Surrogate-model predictions

estimated r2SCAN+rVV10 predicts that Pm-3m SrZrO3(110) grown on Pnma Nd2S3(101) has a work of separation of 0.9 J/m².